Estimated by a model fitted to DFT

## Pm-3m Ti3AlC(110) on Fm-3m Ir(100)
ML-estimated r²SCAN+rVV10 results
work of separation per unit area: 6.2 J/m^2

## Im-3m Nb(100)/P-6m2 WN(10-10) interface
ML-estimated r²SCAN+rVV10 results
work of separation per unit area: 3.8 J/m^2